P63/mmc Hf(10-10) on C2/c CaGa4O7(110), fit 2 | ML-r2SCAN+rVV10 with HSE06 band edges (remark: this method failed a lab check) | electron barrier 0.2 eV
Zr4Nb5AlN8 (Fm-3m), Al and Zr on each other's sites, charge: 0 | ML-DFT-r2SCAN | energy to exchange two nearby atoms 1.4 eV
amorphous C35H34W31 at 2.374 g/cm³ | ML-r2SCAN+rVV10 (remark: a learned potential made the glass) | formation energy 0.3 eV/atom
Tm2SnTe (R-3m), (10-17) surface | ML-DFT-r2SCAN | surface energy 0.8 J/m²
RbTlO2 (R-3m), at 300 K | ML-DFT-r2SCAN | isotopically pure lattice thermal conductivity 4 W/(m K)
a-ZrO2/Ti3Ni interface | ML-DFT-r2SCAN (remark: a learned potential made the glass) | unrelaxed work of separation 4.3 J/m²
amorphous Si52Y34Bi14 oxide | ML-r2SCAN with HSE06's shift (remark: a learned potential made the glass; this method failed a lab check) | predicted Tauc gap 4.8 eV
Ni5Si4 (P41212), (110) surface | ML-DFT-r2SCAN | work function 4.9 eV
In2Ba3As4 (Pnnm), neutral Ba vacancy, barium chemical potential at its upper limit | ML-r2SCAN+rVV10 | formation energy 4.5 eV
Si1−xGex (x = 0.34375)/AlAs heterojunction, (110) orientation, at the in-plane lattice constant of Si | ML-HSE06 with spin–orbit coupling (remark: this method failed a lab check) | electron barrier from the first layer into the second -0.1 eV
SeAu3 (P6_3/mmc), (10-11) surface | ML-DFT-r2SCAN | work function 5.2 eV
ZnS(001)–V2Ga5 interface | ML-r2SCAN with HSE06 band edges (remark: this method failed a lab check) | electron barrier 1.2 eV
Be2GaTaN4 (Pmn21) | ML-DFT-HSE06 | predicted band gap 4.4 eV
Fe–Co–Nb metallic glass (41 at.% Fe, 38 at.% Co and 21 at.% Nb) | ML-DFT-r2SCAN (remark: a learned potential made the glass) | formation energy 0.1 eV/atom
Sn (R-3m), dilute solid solution of barium | ML-r2SCAN+rVV10 | heat of solution from its element -0.6 eV
InH16AuC12N6 (P-1) | ML-DFT-r2SCAN | electronic permittivity by r2SCAN 2.7